Rough figures, taken from calculations and perturbed at random

compound & space group & case & functional & remark & result \\
\hline
Cu2O & Pn-3m & interstitial K diffusion, cuprite, charge +1 & approximate r2SCAN & - & kinetic barrier to long-range diffusion (in all three dimensions) 0.3 eV \\
SiC & P63mc & Ga migration by the interstitial mechanism, 4H, charge +3 & approximate r2SCAN & - & migration barrier (within the (0 0 1) plane) 1.7 eV \\
WS2 & - & Be in interstitial configuration in charge state +2, bulk 2H & approximate HSE06 & - & kinetic barrier to long-range diffusion (within the (0 0 1) plane) 0.55 eV \\
cubic BN & - & Ca substituting B and migrating via a B vacancy carrying total charge -4 & approximate HSE06 & - & migration barrier (in all three dimensions) 3.93 eV \\
ZrSiO4 & I41/amd & Hf migration by the interstitial mechanism, zircon-type, charge +2 & approximate r2SCAN & In r2SCAN a form with the displaced host atom further from the guest, or the host further rearranged, lies up to 0.1 eV below the lowest compact form & migration enthalpy (along [0 0 1]) 0.51 eV \\
TiC & Fm-3m & Si on Ti moving with a neighbouring V_Ti, rock-salt & approximate r2SCAN & The C atoms round a vacancy of Ti can bond to each other in many ways, of which a search meets only some & migration barrier (in all three dimensions) 5.93 eV \\
Sc2O3 & - & Ni atom at an interstitial site carrying total charge +2, bixbyite, unpaired electrons: 2 & approximate r2SCAN & - & diffusion barrier (in all three dimensions) 2.09 eV \\
AlAs & - & vacancy-mediated Ga_Al (V_Al partner), q = -3, zinc-blende & approximate r2SCAN & - & kinetic barrier to long-range diffusion (in all three dimensions) 2.26 eV \\
fcc Ni & - & vacancy-mediated Al_Ni (V_Ni partner) & approximate r2SCAN & - & migration barrier (in all three dimensions) 1.1 eV \\
zinc-blende GaP & - & C on interstitial sites in charge state 0 & approximate HSE06 & - & diffusion barrier (in all three dimensions) 1.26 eV \\
InP & - & diffusing Fe interstitials in the +2 charge state, zinc-blende, unpaired electrons: 4 & approximate r2SCAN & - & diffusion barrier (in all three dimensions) 1.07 eV \\
CaF2 & Fm-3m & Sn(i), q = 0, fluorite-type & approximate r2SCAN & r2SCAN's barrier changed by -0.34 eV from the smaller supercell to the larger, so it may not be converged in the cell's size & migration energy (in all three dimensions) 1.18 eV \\
TiO2 & - & interstitial Sb atom [+5], anatase & approximate r2SCAN & In r2SCAN a form with the displaced host atom further from the guest, or the host further rearranged, lies up to 0.4 eV below the lowest compact form & migration barrier (in all three dimensions) 2.19 eV \\
InGaAs2 & - & +2 state of diffusing Sn interstitials, ordered zinc-blende & approximate r2SCAN & In r2SCAN a form with the displaced host atom further from the guest, or the host further rearranged, lies up to 0.1 eV below the lowest compact form & migration enthalpy (within the (0 0 1) plane) 1.09 eV \\
ZnTe & F-43m & Ta(i) carrying total charge +1, zinc-blende, unpaired electrons: 2 & approximate r2SCAN & The search reached its limit of time before it had tried every likely hop, so a lower path is likelier than usual & kinetic barrier to long-range diffusion (in all three dimensions) 1.47 eV \\
LiTaO3 & - & substitutional S on the O sublattice diffusing with a O vacancy with charge +2, rhombohedral & approximate r2SCAN & The lowest form's or the saddle's largest moves, in the smaller cell and then in HSE06, add up to over 0.8 Å, so HSE06's value is less sure & migration barrier (within the (0 0 1) plane) 1.66 eV \\
C & Fd-3m & In interstitial in charge state +1, diamond-cubic & approximate HSE06 & In r2SCAN a form with the displaced host atom further from the guest, or the host further rearranged, lies up to 0.6 eV below the lowest compact form; At the highest saddle the closed shell isn't the lowest electronic state; If the spin changes on the way, to 2 unpaired electrons, the barrier in r2SCAN could be as low as 4.68 eV; If the spin changes on the way, to 2 unpaired electrons, the barrier in HSE06 could be as low as 4.81 eV & migration barrier (in all three dimensions) 5.11 eV \\
α-quartz SiO2 & - & -3 state of the interstitial N atom & approximate r2SCAN & r2SCAN's barrier changed by +0.39 eV from the smaller supercell to the larger, so it may not be converged in the cell's size; In r2SCAN another form that isn't compact lies up to 0.2 eV below the one that the barrier counts from; The lowest form's or the saddle's largest moves, in the smaller cell and then in HSE06, add up to over 0.8 Å, so HSE06's value is less sure & migration barrier (in all three dimensions) 2.41 eV \\
Si2N2O & Cmc21 & +3 state of interstitial B atoms, orthorhombic & approximate r2SCAN & - & kinetic barrier to long-range diffusion (along [0 0 1]) 1.27 eV \\
Al2O3 & C2/m & In on interstitial sites carrying total charge +3, θ-phase & approximate r2SCAN & The r2SCAN search in the smaller supercell gave a path whose top lies 0.5 eV above this path's highest saddle in that same cell; In r2SCAN a form with the displaced host atom further from the guest, or the host further rearranged, lies up to 0.5 eV below the lowest compact form; The r2SCAN search in 100 sites also met a path whose top is at only about 0.8 eV & migration barrier (along [0 1 0]) 0.84 eV \\
zinc-blende GaAs & - & interstitially diffusing Ti in the +1 charge state, unpaired electrons: 3 & approximate HSE06 & - & rate-limiting migration barrier (in all three dimensions) 2.42 eV \\
ZrO2 & - & diffusing Pt interstitials in charge state +2, monoclinic & approximate r2SCAN & - & diffusion barrier (along [1 0 1]) 3.41 eV \\
Rh & - & Ni_Rh–V_Rh complex, fcc & approximate r2SCAN & - & migration energy (in all three dimensions) 1.74 eV \\
AlN & - & Ti interstitial carrying total charge +2, wurtzite, unpaired electrons: 2 & approximate HSE06 & r2SCAN's barrier changed by +0.32 eV from the smaller supercell to the larger, so it may not be converged in the cell's size; The lowest form's or the saddle's largest moves, in the smaller cell and then in HSE06, add up to over 0.8 Å, so HSE06's value is less sure & migration enthalpy (within the (0 0 1) plane) 2.06 eV \\
HfSiO4 & - & vacancy-mediated C_O (V_O partner) [0], zircon-type & approximate r2SCAN & In r2SCAN a form with the empty site further from the guest, or the host further rearranged, lies up to 0.8 eV below the lowest compact form & rate-limiting migration barrier (along [1 0 0]) 1.74 eV \\
SnO2 & - & Mg on Sn moving with a neighbouring V_Sn carrying total charge -6, rutile & approximate HSE06 & r2SCAN's barrier changed by -0.51 eV from the smaller supercell to the larger, so it may not be converged in the cell's size; The guest and the vacancy have formal charges of one sign, so they may repel, and be kept together only by the definition; In r2SCAN a form with the empty site further from the guest, or the host further rearranged, lies up to 1.0 eV below the lowest compact form; In r2SCAN, at the lowest form, a mostly filled level lies 0.35 eV above the host's conduction edge, so with that method's gap the defect may not hold this charge there & kinetic barrier to long-range diffusion (in all three dimensions) 2.27 eV \\